crystal; symmetry; method; remark; maximum zone-center phonon frequency (no LO-TO splitting) [1/cm]
Cu2FO2Rh; No. 194; ML-r2SCAN; without LO-TO splitting; 670
Tm2BeCO6; Pnma; ML-r2SCAN; without LO-TO splitting; 1455
Bi8Ca3O18; No. 13; ML-r2SCAN; without LO-TO splitting; 630
Be10Hg5MoS16; No. 82; ML-r2SCAN; without LO-TO splitting; 592
Ba2Li2O6Te; No. 20; ML-r2SCAN; without LO-TO splitting; 725
AuIn3O8Si; No. 12; ML-r2SCAN; without LO-TO splitting; 908
Zn4BeTe5; P3m1; ML-r²SCAN+rVV10; without LO-TO splitting; 459
K6CoSe4; P63mc; ML-r²SCAN+rVV10; without LO-TO splitting; 201
Cs2AgCoF6; C2/m; ML-r²SCAN+U; without LO-TO splitting; 512
Al2BV3O12; P63/m; ML-r2SCAN; without LO-TO splitting; 1248
Hf3Pt4S42Sc14Sr7; No. 1; ML-r²SCANh; without LO-TO splitting; 401
Ba2MgWO6; R3; ML-HSE06; without LO-TO splitting; 828
FInO3Sr2; No. 129; ML-r2SCAN; without LO-TO splitting; 652
Pb2Ta2O7; Fd-3m; ML-HSE06; without LO-TO splitting; 887
NiSe3V; No. 2; ML-r²SCAN+U; without LO-TO splitting; 299
Ge2O15SiW3; No. 62; ML-r²SCANh; without LO-TO splitting; 1112
Fe3LuO6; No. 194; ML-HSE06; without LO-TO splitting; 731
Ba3O7Ta2; No. 139; ML-r²SCAN+U; without LO-TO splitting; 593
KBaInWO6; F-43m; ML-r2SCAN; without LO-TO splitting; 864
Ce2MnS4; No. 227; ML-r2SCAN; without LO-TO splitting; 313
Cl6Li2Nb; No. 162; ML-r2SCAN; without LO-TO splitting; 362
Na3VSe4; P-43m; ML-r²SCAN+rVV10; without LO-TO splitting; 348
BiScTe; Pm; ML-r²SCAN+rVV10; without LO-TO splitting; 219
Li2MnHfO4; P41; ML-r²SCAN+U; without LO-TO splitting; 689